Surrogate-model predictions (not calculations)

Task: estimate the ML-r²SCAN result for YScWN4 [Pnma] (remark: without LO-TO splitting).
Answer: highest Γ-point phonon frequency 941 1/cm

Task: estimate the ML-r2SCAN+rVV10 result for tetragonal Cu₂WS₇ [I4₁/a, #88] (remark: without LO-TO splitting).
Answer: highest Γ-point phonon frequency 520 1/cm

Q: What does ML-r2SCAN+U give for tetragonal TeS₂O₉ [I4₁md, #109] (remark: without LO-TO splitting)?
A: The highest Γ-point phonon frequency is 1386 1/cm.

Q: What does ML-r²SCAN give for monoclinic Li₄(OH)₃I [P2₁/m, #11] (remark: without LO-TO splitting)?
A: The highest Γ-point phonon frequency is 3749 1/cm.

Q: What does ML-r2SCAN+U give for hexagonal ScAuO₃ [P6₃/mmc, #194] (remark: without LO-TO splitting)?
A: The highest Γ-point phonon frequency is 699 1/cm.

Q: What does ML-r2SCAN+rVV10 give for rhombohedral BaCaTeS [R3m, #160] (remark: without LO-TO splitting)?
A: The highest Γ-point phonon frequency is 229 1/cm.

Task: estimate the ML-r2SCAN+U result for rhombohedral HgScF₆ [R3̄, #148] (remark: without LO-TO splitting).
Answer: highest Γ-point phonon frequency 546 1/cm

Q: What does ML-r²SCAN give for Ba2Pt(OH)8 [Pbca] (remark: without LO-TO splitting)?
A: The highest Γ-point phonon frequency is 3775 1/cm.

Q: What does ML-r2SCANh give for Ca2Si2As3P [C2] (remark: without LO-TO splitting)?
A: The highest Γ-point phonon frequency is 473 1/cm.

Task: estimate the ML-r2SCAN+U result for hexagonal RbZnF₃ [P6₃/mmc, #194] (remark: without LO-TO splitting).
Answer: highest Γ-point phonon frequency 489 1/cm

Task: estimate the ML-r²SCAN result for α-NiAs₂ (remark: without LO-TO splitting).
Answer: highest Γ-point phonon frequency 301 1/cm

Task: estimate the ML-r²SCAN result for hexagonal MnSi₄W [P6₂22, #180] (remark: without LO-TO splitting).
Answer: highest Γ-point phonon frequency 461 1/cm